# Surrogate-model predictions

1. yttrium manganese nitride Y3Mn2N5 in Immm, No. 71: ML-r2SCAN meta-GGA ρλ product along the least favorable axis 245 ×10⁻¹⁶ Ω m²